Surrogate-model predictions

## bcc W(100)/cubic Rb2Te(111) interface
ML-estimated r2SCAN+rVV10 results
remark: this method failed a lab check: work of separation
work of separation (WoS): 0.76 J/m^2